Estimated by a model fitted to DFT

According to estimated r²SCAN+rVV10, La₄Ti₃O₁₂ (0001) covered by WC (11-20) (remark: this method failed a lab check: work of separation) has a work of separation of 2.42 J/m².
At the estimated r²SCAN+rVV10 level, P42/mnm RuO2(100) on P-3m1 BaMg2As2(0001) (remark: this method failed a lab check: work of separation) shows a work of separation of 1.32 J/m².
At the estimated r²SCAN+rVV10 level, SnWO₄ (010) covered by CaCN₂ (01-12) shows a work of separation of 0.29 J/m².
At the estimated r²SCAN+rVV10 level, P-4m2 Ga2AsP(001) [zincblende (100)] on F-43m AlP(110) shows a work of separation of 1.24 J/m².
According to estimated r²SCAN+rVV10, CaHBr (001) covered by ZnIn₂Se₄ (100) has a work of separation of 0.14 J/m².
At the estimated r²SCAN+rVV10 level, MgGeP₂ (001) covered by SrTiO₃ (100) shows a work of separation of 1.26 J/m².
According to estimated r²SCAN+rVV10, Bi₂S₃ (100) covered by bcc W (110) (remark: this method failed a lab check: work of separation) has a work of separation of 2.29 J/m².
At the estimated r²SCAN+rVV10 level, I-4 ZnIn2Se4(100) on I-42d ZnGeAs2(100) shows a work of separation of 1.35 J/m².
At the estimated r²SCAN+rVV10 level, Cu₂ZnSnS₄ (100) covered by Sr₄P₂O (001) shows a work of separation of 1.01 J/m².
According to estimated r²SCAN+rVV10, Nb₃Pt (100) covered by MgAg (100) has a work of separation of 2.88 J/m².
According to estimated r²SCAN+rVV10, the olivine-structured BeAl₂O₄ (101)/Sc (0001) interface (remark: this method failed a lab check: a work of adhesion's change between two substrates) has a work of separation of 2.32 J/m².
According to estimated r²SCAN+rVV10, CuZn(110) on Li-ended LiAlO2(101) (γ-LiAlO2 structure) (remark: this method failed a lab check: a work of adhesion's change between two substrates) has a work of separation of 0.69 J/m².